Surrogate-model predictions

monoclinic HfO2, single Hf atom replacing O and one La atom in place of a host Hf atom side by side by ML-HSE06 (remark: shallow levels aren't counted) => energy of the 0/-1 transition above the valence band top 4.15 eV
sphalerite (ZnS), complex of a La_Zn substitution and a K_i interstitial by estimated HSE06 => association energy for La_Zn(+1) + K_i(+1) → La_Zn–K_i(+2) -0.23 eV
wurtzite GaN (P63mc), missing nitrogen atom paired with a lithium interstitial by ML-HSE06 (remark: shallow levels aren't counted) => transition level for +2/+1 relative to the VBM 2.38 eV
silicon, complex of Ag in place of one Si atom and substitutional Se on the Si sublattice by ML-estimated HSE06 (remark: shallow levels aren't counted) => transition level above valence band (+1/0) 0.42 eV
diamond-cubic Ge (Fd-3m), Pt substituting for Ge paired with a Li_i interstitial by ML-estimated HSE06 => association energy for Pt_Ge(-2) + Li_i(+1) → Pt_Ge–Li_i(-1) 0.78 eV
monoclinic ZrO2 (P21/c), Te at a site normally held by O in the first coordination shell of substitutional Y on the Zr site by ML-predicted HSE06 (remark: shallow levels aren't counted) => energy of the +1/-1 transition above the valence band top 2.14 eV
fluorite CaF2, complex of the H_i defect and P occupying one F site at nearest-neighbour separation by ML-predicted HSE06 => pair binding energy at total charge 0 2.7 eV
ceria (CeO2), nearest-neighbour configuration of Ba at a site normally held by Ce and As at a site normally held by O by surrogate HSE06 => energy released by the reaction As_O(+7) + Ba_Ce(-1) → As_O–Ba_Ce(+6) 1.73 eV